Surrogate-model predictions

Calculations on the interstitial Cr atom, q = +2 in Hf0.5Zr0.5O2 in hafnia's polar orthorhombic form, with Hf and Zr in alternate (001) planes with estimated r2SCAN yield an activation energy for migration of 2.26 eV.
Calculations on the Ge_La-Mg_La pair in hexagonal La2O3 with ML-HSE06 yield a neutral binding energy of 3.65 eV.
Calculations on the nearest-neighbour pair of Be substituting for Ga and Cu occupying one Ga site in In0.5Ga0.5As, with In and Ga in alternate (001) planes (the real alloy is mostly random) with ML-predicted HSE06 yield a complex binding energy, Be_Ga(-1) + Cu_Ga(0) + h⁺ → Be_Ga–Cu_Ga(0) of 0.09 eV.
With estimated HSE06, we obtain for Y at a Ga site paired with interstitial Mn in β-Ga2O3 (space group C2/m) a fixed-charge binding energy for Y_Ga(0) + Mn_i(+3) → Y_Ga–Mn_i(+3) of 0 eV.
Calculations on a Cd_Zn substitution paired with Ta on the Zn site in zinc-blende ZnTe with surrogate HSE06 yield a charge-conserving binding energy for Cd_Zn(0) + Ta_Zn(-1) → Cd_Zn–Ta_Zn(-1) of 0.07 eV.
Calculations on an extra, interstitial Si atom beside an extra, interstitial Cu atom in silicon with ML-predicted HSE06 (remark: shallow levels aren't counted) yield a transition level above valence band (0/-1) of 0.95 eV.
With surrogate HSE06, we obtain for the Al_Si-Mn_i complex in 4H-SiC (space group P63mc) (remark: shallow levels aren't counted) a transition level above valence band (0/-1) of 2.63 eV.
Calculations on Ti substituting for Sc immediately neighbouring a single Fe interstitial in cubic Sc2O3 with ML-estimated HSE06 yield a binding energy of the neutral pair of 0.46 eV.